Estimates, from a fitted model

# ML-estimated volume per atom [Å^3]; ML-estimated thermal conductivity [W/m·K]; ML-estimated heat of formation [eV per atom]
Pd₃ErSi: 16.24 11.4 -0.9
Ca4ZnSi2N6: 13.31 3.12 -1.2
InAlCsP₂HO₉: 13.15 1.87 -2.5
FeHg: 16.38 19.8 0.17
Cd₅Ce: 23.8 20.5 -0.24
PtHgY: 21.0 18.7 -0.9
Co₀.₉₄Zn₀.₀₆Fe₂O₄: 10.50 7.5 -1.6
Ho₁₁Ti₁₀: 24.1 12.8 -0.04